amorphous Si76Ba24 oxynitride with 50% N | ML-r2SCAN+rVV10 (remark: a learned potential made the glass) | mean cation coordination number 4.84
a-(HfO$_2$)$_{0.68}$(BaO)$_{0.21}$(SiO$_2$)$_{0.11}$ | ML-r2SCAN+rVV10 (remark: a learned potential made the glass) | mean cation coordination number 6.24
a-(TiO$_2$)$_{0.718}$(Ga$_2$O$_3$)$_{0.282}$ | ML-r2SCAN+rVV10 (remark: a learned potential made the glass) | mean cation coordination number 5.17
a-(SiO$_2$)$_{0.5}$(GeO$_2$)$_{0.45}$(MgO)$_{0.05}$ | ML-r2SCAN+rVV10 (remark: a learned potential made the glass) | mean cation coordination number 4.05
amorphous Zr67Nb31Al2 oxide | ML-r2SCAN+rVV10 (remark: a learned potential made the glass) | mean cation coordination number 6.33
a-(SiO$_2$)$_{0.817}$(Al$_2$O$_3$)$_{0.101}$(B$_2$O$_3$)$_{0.047}$(Na$_2$O)$_{0.036}$ | ML-r2SCAN+rVV10 (remark: a learned potential made the glass) | mean cation coordination number 4.03
a-Si$_{0.68}$Hf$_{0.32}$O$_{1.357}$N$_{0.429}$ | ML-r2SCAN+rVV10 (remark: a learned potential made the glass) | mean cation coordination number 4.55
amorphous Zr92Ba8 oxynitride with 20% N | ML-r2SCAN+rVV10 (remark: a learned potential made the glass) | mean cation coordination number 6.35